Machine-learning estimates, not calculations

Pm-3m VTc(110) on P63/mcm Y5Si3(0001) by estimated r²SCAN+rVV10 -> interface separation energy 3.34 J/m^2
cubic TaIr3(100)/tetragonal InGaP2(112) [zincblende (110)] by estimated r²SCAN+rVV10 (remark: this method failed a lab check: work of separation) -> interface separation energy 3.73 J/m^2